Estimates for ideal, clean interfaces

Task: estimate the ML-estimated r2SCAN+rVV10 result for La<sub>2</sub>O<sub>2</sub>Te (103) [I4/mmm] with a Na (100) [Im-3m] overlayer (remark: this method failed a lab check: work of separation).
Answer: work of separation 0.5 J/m²

Q: What does ML-estimated r2SCAN+rVV10 give for the Ga (010)/NbSi<sub>2</sub> (11−21) (C40 structure) interface (remark: this method has passed no lab check, and failed one on pairs that react)?
A: The work of separation is 2.3 J/m².

Q: What does ML-estimated r2SCAN+rVV10 give for R-3c NaNO3(10-11) on P3121 AlPO4(10-10)?
A: The work of separation is 0.9 J/m².

Q: What does ML-estimated r2SCAN+rVV10 give for SnS (100) [Pnma] with a NiAl (110) [Pm-3m] overlayer (remark: this method failed a lab check: work of separation)?
A: The work of separation is 0.9 J/m².

Q: What does ML-estimated r2SCAN+rVV10 give for GaSe (0001) [P-6m2] with a TiW (100) [Fd-3m] [bcc (100)] overlayer (remark: this method failed a lab check: work of separation)?
A: The work of separation is 2.1 J/m².

Q: What does ML-estimated r2SCAN+rVV10 give for Pd<sub>3</sub>S (001) [Cmcm] with a NbRu (101) [P4/mmm] overlayer?
A: The work of separation is 3.3 J/m².

Q: What does ML-estimated r2SCAN+rVV10 give for TaO<sub>2</sub> (110) [P4<sub>2</sub>/mnm] with a Mo<sub>3</sub>B<sub>2</sub> (100) [P4/mbm] overlayer?
A: The work of separation is 2.7 J/m².

Task: estimate the ML-estimated r2SCAN+rVV10 result for P63/mmc Pm(0001) on C2/m Pt3Si(11-1).
Answer: work of separation 4 J/m²